Surrogate-model predictions

InGaAs2, +2 state of interstitial W atoms, ordered zinc-blende by ML-HSE06 => energy barrier for diffusion (excluding formation) 1.06 eV